Estimates, from a fitted model

For each compound: ML-estimated band gap energy [electron volts]; ML-estimated volume per atom [Å³]; ML-estimated highest Γ-point phonon frequency [wavenumbers]; ML-estimated bulk modulus [GPa]; ML-estimated Debye temperature [K]
RbDyBaSe3 (rubidium dysprosium barium selenide) is 2.89, 32.0, 181, 35, 200
Sc1.99Mo0.01O3 (scandium molybdenum oxide) is 4.94, 11.87, 675, 190, 690
KAlTe2 (potassium aluminum telluride) is 2.66, 32.5, 334, 20, 170
Ag2HfSeTe2 is 0.55, 25.7, 207, 40, 150
EuGd2Se4 is 1.59, 26.5, 205, 61, 220
Li2Sc2SiS6 is 2.85, 19.47, 546, 49, 380
FeN0.99O0.01 is 0.66, 9.81, 577, 190, 500
Cs2Zn0.1Hg0.9O2 (cesium zinc mercury oxide) is 3.17, 27.5, 647, 25, 130